Task: estimate the ML-r2SCAN+rVV10 result for AgIn4AlSe8 [P-42m] (at 300 K).
Answer: isotopically pure lattice thermal conductivity 1.65 W/(m K)

Task: estimate the ML-r2SCAN+rVV10 result for Be6P3N [R-3] (at a temperature of 300 K).
Answer: isotopically pure lattice thermal conductivity 13.2 W/(m K)

Task: estimate the ML-r2SCAN+rVV10 result for HgBaKAs [F-43m] (at a temperature of 300 K).
Answer: isotopically pure lattice thermal conductivity 0.69 W/(m K)

Q: What does ML-r2SCAN+rVV10 give for stannite SnCdAg2S4 (at a temperature of 300 K)?
A: The isotopically pure lattice thermal conductivity is 0.68 W/(m K).

Q: What does ML-r2SCAN meta-GGA give for SrZn7O8 [P3m1]?
A: The mean lattice thermal conductivity with one isotope of each element at 300 K by the Boltzmann equation in r2SCAN is 8.0 W/(m K).

Q: What does ML-r2SCAN+U give for FeSr2BO6 [R-3] (at a temperature of 300 K)?
A: The isotopically pure lattice thermal conductivity is 2.60 W/(m K).

Task: estimate the ML-r2SCAN meta-GGA result for ZnBeSi2Sb4 [I-4].
Answer: mean lattice thermal conductivity with one isotope of each element at 300 K by the Boltzmann equation in r2SCAN 37 W/(m K)

Task: estimate the ML-r2SCAN meta-GGA result for KYP2O7 [C2/c].
Answer: mean lattice thermal conductivity with one isotope of each element at 300 K by the Boltzmann equation in r2SCAN 1.03 W/(m K)

Task: estimate the ML-r2SCAN meta-GGA result for GeSi3Ba8 [P3221] (at a temperature of 300 K).
Answer: isotopically pure lattice thermal conductivity 0.75 W/(m K)

Q: What does ML-r2SCAN+rVV10 give for ZnCd4Se5 [I-4m2]?
A: The mean lattice thermal conductivity with one isotope of each element at 300 K by the Boltzmann equation in r2SCAN is 4.4 W/(m K).

Task: estimate the ML-r2SCAN meta-GGA result for Be2SiHg2Ge3P8 [I-4] (at a temperature of 300 K).
Answer: isotopically pure lattice thermal conductivity 10.1 W/(m K)

Q: What does ML-r2SCAN meta-GGA give for AlGa2As3 [P1] (at a temperature of 300 K)?
A: The isotopically pure lattice thermal conductivity is 32.1 W/(m K).

Task: estimate the ML-r2SCAN+U result for FeBiEu2O7 [Pmn21] (at a temperature of 300 K).
Answer: isotopically pure lattice thermal conductivity 3.3 W/(m K)

Q: What does ML-r2SCAN meta-GGA give for MoBeO3 [P21] (at a temperature of 300 K)?
A: The isotopically pure lattice thermal conductivity is 29.3 W/(m K).

Task: estimate the ML-r2SCAN meta-GGA result for Ga2Ba3N4 [C2/c].
Answer: mean lattice thermal conductivity with one isotope of each element at 300 K by the Boltzmann equation in r2SCAN 1.92 W/(m K)

Q: What does ML-r2SCAN meta-GGA give for FeLaLiH6 [F-43m] (temperature: 300)?
A: The mean lattice thermal conductivity with one isotope of each element at 300 K by the Boltzmann equation in r2SCAN is 4.1 W/(m K).